Surrogate-model predictions

ML-estimated hybrid DFT (HSE06) run on zinc-blende InP (space group F-43m), Fe on In's site next to Mg on In's site finished: binding energy (positive if they attract) (Fermi level at the valence band's top) = 0.22 eV
ML-estimated hybrid DFT (HSE06) run on bixbyite indium(III) oxide, Lu_{In}-V_{O} associate finished: binding energy (positive if they attract) (between neutral defects) = -0.23 eV
ML-hybrid DFT (HSE06) run on beta-Si3N4 (space group P63/m), Al on Si's site next to Ta on Si's site finished: binding energy (positive if they attract) (Fermi level at the valence band's top) = 0.11 eV
estimated hybrid DFT (HSE06) run on alpha-aluminum oxide (space group R-3c, no. 167), Li_{Al}-V_{Al} associate finished: binding energy (positive if they attract) (Li_Al(0) + v_Al(+1) → Li_Al–v_Al(+1)) = 1.42 eV
ML-hybrid DFT (HSE06) run on ZB gallium(III) arsenide, Ga_{As}-La_{Ga} associate finished: binding energy (positive if they attract) (Fermi level at mid-gap) = 0.21 eV
ML-predicted hybrid DFT (HSE06) run on wurtzite gallium(III) nitride, Y_{Ga}-Gaᵢ associate finished: binding energy (positive if they attract) (between neutral defects) = 0.36 eV
estimated hybrid DFT (HSE06) run on diamond-cubic Ge (space group Fd-3m), interstitial F next to interstitial Ni finished: binding energy (positive if they attract) (F_i(-1) + Ni_i(0) → F_i–Ni_i(-1)) = 0.23 eV
ML-estimated hybrid DFT (HSE06) run on hafnium orthosilicate (space group I4₁/amd, no. 141), Al_{Si}-Nb_{Si} associate finished: binding energy (positive if they attract) (Al_Si(0) + Nb_Si(+1) → Al_Si–Nb_Si(+1)) = 0.14 eV
ML-hybrid DFT (HSE06) run on 4H-silicon carbide, Cl_{C}-Naᵢ associate finished: binding energy (positive if they attract) (between neutral defects) = 1.47 eV
surrogate hybrid DFT (HSE06) run on h-boron nitride, Ge_{B}-Si_{B} associate finished: binding energy (positive if they attract) (between neutral defects) = 1.41 eV
ML-predicted hybrid DFT (HSE06) run on 2H-molybdenum disulphide (space group P6₃/mmc, no. 194), Cl_{S}-Sr_{Mo} associate finished: binding energy (positive if they attract) (Fermi level at the conduction band's bottom) = 0.94 eV
estimated hybrid DFT (HSE06) run on m-hafnia, C_{O}-Fe_{Hf} associate finished: binding energy (positive if they attract) (C_O(-2) + Fe_Hf(-1) → C_O–Fe_Hf(-3)) = -0.22 eV
ML-predicted hybrid DFT (HSE06) run on tetragonal STO (space group I4/mcm, no. 140), Lu_{Ti}-Hᵢ associate finished: binding energy (positive if they attract) (Lu_Ti(-1) + H_i(+1) → Lu_Ti–H_i(0)) = -0.09 eV
surrogate hybrid DFT (HSE06) run on tungstenite (tungsten disulphide) (space group P6₃/mmc, no. 194), C_{S}-Mo_{W} associate finished: binding energy (positive if they attract) (C_S(0) + Mo_W(0) → C_S–Mo_W(0)) = -0.06 eV
ML-estimated hybrid DFT (HSE06) run on magnesia (space group Fm-3m, no. 225), Br_{O}-Fᵢ associate finished: binding energy (positive if they attract) (Br_O(+1) + F_i(+1) → Br_O–F_i(+2)) = 0.93 eV
estimated hybrid DFT (HSE06) run on monoclinic ZrO2 (space group P21/c), Fe on Zr's site next to Sn on Zr's site finished: binding energy (positive if they attract) (Fe_Zr(+1) + Sn_Zr(+1) → Fe_Zr–Sn_Zr(+2)) = 0.02 eV
ML-hybrid DFT (HSE06) run on alpha-quartz silicon dioxide, B_{Si}-Te_{O} associate finished: binding energy (positive if they attract) (B_Si(-1) + Te_O(0) → B_Si–Te_O(-1)) = 1.01 eV
surrogate hybrid DFT (HSE06) run on C (space group Fd-3m), O on C's site next to interstitial C finished: binding energy (positive if they attract) (O_C(-1) + C_i(0) → O_C–C_i(-1)) = 5.74 eV
surrogate hybrid DFT (HSE06) run on cubic yttria, Nᵢ-Naᵢ associate finished: binding energy (positive if they attract) (N_i(+3) + Na_i(+1) → N_i–Na_i(+4)) = -0.51 eV
estimated hybrid DFT (HSE06) run on diamond cubic silicon (space group Fd-3m, no. 227), Pd_{Si}-S_{Si} associate finished: binding energy (positive if they attract) (between neutral defects) = 1.77 eV
ML-estimated hybrid DFT (HSE06) run on HZO (space group Pc, no. 7), Cd_{Zr}-Y_{Zr} associate, alloy in an ordered configuration finished: binding energy (positive if they attract) (Cd_Zr(0) + Y_Zr(-1) → Cd_Zr–Y_Zr(-1)) = 0.37 eV
estimated hybrid DFT (HSE06) run on IGZO (space group P2/m, no. 10), Cd_{Ga}-Ta_{Zn} associate, alloy in an ordered configuration finished: binding energy (positive if they attract) (between neutral defects) = 2.91 eV
ML-predicted hybrid DFT (HSE06) run on anatase TiO2 (space group I41/amd), Na on Ti's site next to a vacancy of Ti finished: binding energy (positive if they attract) (Na_Ti(0) + v_Ti(0) → Na_Ti–v_Ti(0)) = 1.21 eV
ML-predicted hybrid DFT (HSE06) run on beta-gallium(III) oxide, Li_{Ga}-Ta_{Ga} associate finished: binding energy (positive if they attract) (Fermi level at the conduction band's bottom) = 0.83 eV
surrogate hybrid DFT (HSE06) run on quartz-type germania, Sn_{Ge}-Fᵢ associate finished: binding energy (positive if they attract) (Fermi level at the host's own trapped hole's level) = 0.11 eV
ML-predicted hybrid DFT (HSE06) run on wurtzite ZnO (space group P63mc), vacancy of Zn next to interstitial O finished: binding energy (positive if they attract) (between neutral defects) = 2.39 eV
ML-hybrid DFT (HSE06) run on ZrSiO4 (space group I41/amd), Hf on Si's site next to a vacancy of Zr finished: binding energy (positive if they attract) (Hf_Si(0) + v_Zr(+1) → Hf_Si–v_Zr(+1)) = 1.05 eV
estimated hybrid DFT (HSE06) run on zinc-blende ZnS, Ag_{Zn}-Li_{Zn} associate finished: binding energy (positive if they attract) (Ag_Zn(-1) + Li_Zn(-1) → Ag_Zn–Li_Zn(-2)) = -0.4 eV
surrogate hybrid DFT (HSE06) run on rhombohedral LAO, Nb_{La}-Sr_{La} associate finished: binding energy (positive if they attract) (Nb_La(+1) + Sr_La(-1) → Nb_La–Sr_La(0)) = 0.23 eV